Formula  Method  Result
ZnCdSe (18.75% Zn)/InAlAs (43.75% In) interface grown on AlP(001)  ML-HSE06+SOC  estimated bandgap of In0.4375Al0.5625As 1.29 eV
MgSTe (50% Te)/InGaSb (6.25% In) interface grown on GaSb(110)  ML-HSE06+SOC  estimated bandgap of In0.0625Ga0.9375Sb 0.517 eV
In0.125Al0.3125Ga0.5625As/InGaAs (50% In) interface grown on GaAs(001)  ML-HSE06+SOC  estimated bandgap of In0.5Ga0.5As 0.77 eV
InAlN (6.25% In)/GaN interface grown on In0.3125Al0.6875N(0001)  ML-HSE06+SOC  estimated bandgap of GaN 2.96 eV